Surrogate-model predictions

Task: estimate the ML-r²SCAN result for diffusion of the Cu_{N}-v_{N} complex in N1 Ti1.
Answer: migration barrier 3.35 eV

Task: estimate the ML-estimated r²SCAN result for migration of the palladium interstitial in bixbyite In2O3 (triply positive).
Answer: migration barrier 1.38 eV

Task: estimate the surrogate HSE06 result for Fe migration by the interstitial mechanism in HfO2 in Pca21 (polar orthorhombic, charge 0).
Answer: migration barrier 1.6 eV

Task: estimate the surrogate r²SCAN result for diffusion of the S_{Zr}-v_{Zr} complex in rock-salt ZrN.
Answer: migration barrier 2.95 eV

Task: estimate the surrogate HSE06 result for migration of the aluminum interstitial in ordered zinc-blende InGaAs2 (singly positive).
Answer: migration barrier 0.94 eV

Q: What does ML-estimated HSE06 give for Ta migration by the interstitial mechanism in BAs in F-43m (zinc-blende, charge +2)?
A: The migration barrier is 2.2 eV.

Q: What does ML-predicted HSE06 give for F migration by the vacancy mechanism in ZnSe in F-43m (zinc-blende, on Se's site, paired with a vacancy of Se, charge +3)?
A: The migration barrier is 1.49 eV.

Q: What does ML-predicted HSE06 give for Co migration by the interstitial mechanism in TiO2 in P42/mnm (rutile, charge +1)?
A: The migration barrier is 0.93 eV.

Q: What does ML-r²SCAN give for diffusion of the Lu_{Sc}-v_{Sc} complex in bixbyite Sc2O3 (triply negative)?
A: The migration barrier is 2.89 eV.

Q: What does ML-estimated r²SCAN give for diffusion of the P_{Be}-v_{Be} complex in wurtzite BeO (singly negative)?
A: The migration barrier is 2.73 eV.

Task: estimate the ML-estimated r²SCAN result for migration of the bismuth interstitial in tetragonal ZrO2 (singly positive).
Answer: migration barrier 1.37 eV

Q: What does surrogate HSE06 give for migration of the nitrogen interstitial in β-Ga2O3 (singly negative)?
A: The migration barrier is 1.47 eV.

Q: What does ML-estimated r²SCAN give for W migration by the interstitial mechanism in Si in Fd-3m (diamond-cubic, charge 0)?
A: The migration barrier is 1.95 eV.

Q: What does surrogate r²SCAN give for diffusion of the Na_{Al}-v_{Al} complex in Al1 N1 (net charge -5)?
A: The migration barrier is 2.53 eV.

Task: estimate the ML-HSE06 result for migration of the tin interstitial in rhombohedral LaAlO3 (net charge +4).
Answer: migration barrier 2.12 eV

Q: What does ML-r²SCAN give for diffusion of the S_{Si}-v_{Si} complex in C54 TiSi2?
A: The migration barrier is 0.98 eV.